# Neural-network predictions for real and hypothetical materials (not first-principles results)

Calculations on Ba4Mg3Al2Ir2Rh2 in I-4m2 with ML-r²SCAN yield a plasma frequency of 2.44 eV.